Task: estimate the ML-DFT (r2SCAN) result for the interface between Pd$_{5}$B$_{2}$ and Si(001).
Answer: interface energy 0.00 J/m²

Q: What does an ML model of a learned potential give for glassy Ge$_{35}$Si$_{5}$Se$_{60}$ (at.%)?
A: The density is 4.25 g/cm³.

Task: estimate the ML-r2SCAN+rVV10 result for Ba$_{7}$Y$_{5}$ (#12).
Answer: predicted band gap 0.00 eV

Q: What does ML-r2SCAN+rVV10 give for Mg2Ga2HgTe4 (P-1)?
A: The shear modulus is 10.6 GPa.

Q: What does ML-DFT (r2SCAN) give for the interface between crystalline Rh$_{3}$NbN$_{4}$ and amorphous HfO$_{2}$ (remark: a learned potential made the glass)?
A: The unrelaxed work of separation is 1.99 J/m².

Q: What does ML-DFT (r2SCAN) give for the O_Tl + Tl_O antisite pair in TlNa$_{3}$Cs$_{2}$O$_{4}$ (#14) (charge: 0)?
A: The energy to exchange two nearby atoms is 4.19 eV.

Task: estimate the ML-DFT (r2SCAN) result for MgRbH$_{3}$ (#194) (temperature: 300).
Answer: mean lattice thermal conductivity with one isotope of each element at 300 K by the Boltzmann equation in r2SCAN 7.8 W/(m K)

Task: estimate the ML-DFT (r2SCAN) result for Ga in Rh at 400 K.
Answer: free energy of segregation to grain boundaries -0.34 eV

Q: What does ML-hybrid DFT (HSE06) give for a (100)-oriented surface of HgLi$_{2}$GeSe$_{4}$ (#111) (from the bulk band edges)?
A: The ionization potential is 6.36 eV.

Q: What does ML-HSE06 + spin-orbit coupling give for the InGaAs (50% In)/ZnS$_{0.375}$Se$_{0.3125}$Te$_{0.3125}$ heterojunction, pseudomorphic on GaAs(110) (remark: this method failed a lab check)?
A: The electron barrier from the first layer into the second is 0.48 eV.

Q: What does ML-hybrid DFT (HSE06) give for Ta$_{4}$Co$_{3}$Se$_{12}$ (#2)?
A: The predicted band gap is 0.00 eV.

Task: estimate the ML-DD-RSH-CAM result for K on Ba's site in BaZn(CO3)F2 (P63/m) (remark: further charges may be stable).
Answer: transition level above valence band (0/-1) 2.16 eV

Task: estimate the ML-r2SCAN+rVV10 result for GeSb3H3Se6O20 (Cc) (remark: without LO-TO splitting).
Answer: top optical phonon 3168 cm⁻¹

Q: What does ML-r2SCAN+rVV10 give for a dilute In impurity in C (#194)?
A: The heat of solution from its element is 7.61 eV.

Task: estimate the ML-DFT (r2SCAN) result for Sn$_{2}$Pb$_{2}$Mg (#129).
Answer: predicted band gap 0.00 eV

Q: What does ML-DFT-PBEsol give for the (001) surface of La7Ti4N12 (P-1)?
A: The work function is 2.38 eV.